ReHfO5 (C2/c)
functional: ML-HSE06
electronic permittivity: 5.63

Y4MnOS6 (P6_3mc, No. 186)
functional: ML-r2SCAN
electronic permittivity by r2SCAN: 6.85

Sr2Y2Al3TaO12 (P1, No. 1)
functional: ML-HSE06
electronic permittivity: 3.79

BeP2 (beryllium diphosphide) (Pna2_1, No. 33)
functional: ML-r2SCAN
electronic permittivity by r2SCAN: 8.5

Na6ZrGe6Se19 (P2_13, No. 198)
functional: ML-HSE06
electronic permittivity: 5.67

VSb5Te7O3 (P3c1, No. 158)
functional: ML-r2SCAN
electronic permittivity by r2SCAN: 20.1

Ga2SiTe (I-42d, No. 122)
functional: ML-HSE06+D3
electronic permittivity: 11.5

SO (sulfur monoxide) (P2_12_12_1, No. 19)
functional: ML-r2SCAN
electronic permittivity by r2SCAN: 3.40

Ba3As4 (Fdd2)
functional: ML-r2SCAN
electronic permittivity by r2SCAN: 9.6

Ba2V3GaSnSbO14 (P4/nmm, No. 129)
functional: ML-HSE06
electronic permittivity: 3.81

ScNbO4 (I41/a)
functional: ML-HSE06, on the structure from r2SCAN
electronic permittivity: 4.80

Mg2SiO4 (magnesium orthosilicate) (P-3m1, No. 164)
functional: ML-HSE06
electronic permittivity: 2.70

Nb2WMo2O14 (C2/m, No. 12)
functional: ML-HSE06
electronic permittivity: 4.72

ZrMn6Ge4O19 (I41/a)
functional: ML-HSE06
electronic permittivity: 4.65

NaCN2H (sodium hydrogen cyanamide) (Pbcm, No. 57)
functional: ML-HSE06
electronic permittivity: 2.48

Sr4TiGe3O12 (P2_1/c, No. 14)
functional: ML-HSE06
electronic permittivity: 3.41

Zn2Sn3O8 (P4_332, No. 212)
functional: ML-HSE06
electronic permittivity: 3.61

CsLaSiS4 (P212121)
functional: ML-HSE06
electronic permittivity: 4.20

Ra3Y4Zn6W2O21 (R32, No. 155)
functional: ML-HSE06
electronic permittivity: 3.84

Li2Nb4O11 (R-3c)
functional: ML-HSE06
electronic permittivity: 4.98

TlGdTi2O6 (Pmn2_1, No. 31)
functional: ML-HSE06, on the structure from r2SCAN
electronic permittivity in HSE06: 5.65

NaCoGe2O6 (Cm, No. 8)
functional: ML-r2SCAN+U and HSE06
electronic permittivity: 3.52

NiVO2 (Fd-3m)
functional: ML-HSE06
electronic permittivity: 6.37

CrSnPdO6 (P4_2nm, No. 102)
functional: ML-PBEsol+U
electronic permittivity: 11.5